Estimates, from a fitted model

# ML-estimated lattice constant c [Å]; ML-estimated Debye temperature [K]; ML-estimated thermal conductivity [W/(m K)]; ML-estimated formation enthalpy [eV/atom]
La1.95Ce0.05Mn3Cu9As7 [P-6, hexagonal], 3.965 270 1.9 -0.46
Mn3(PbSe)2 [R-3m, rhombohedral], 15.07 160 3.2 -0.41
SrGeCu1.95Pd1.05 [P4/nmm, tetragonal], 8.02 250 26 -0.45
Y2InPd2 [P4/mbm, tetragonal], 3.561 230 17 -0.9
TaZnCo4 [P6/mmm, hexagonal], 5.87 400 17 -0.18
Tl(AgS)2 [I4/mmm], 12.73 150 4.6 -0.18
CaHoCuP2 [P-3m1, trigonal], 8.37 350 2.8 -1.2
YbGa7Cu3 [R-3c, rhombohedral], 11.35 320 28 -0.29